# Neural-network predictions for possibly hypothetical materials (not calculations)

According to ML-r²SCAN+U, SnSc2NiO6 (space group R3) has a formation energy of -2.78 eV atom⁻¹.